crystal & space group & method & reflectivity for light of wavelength 550 nm [%] \\
\hline
Sn₄Mn₄As₂Se₉S & P31m & ML-r2SCAN+rVV10 & 40.7 \\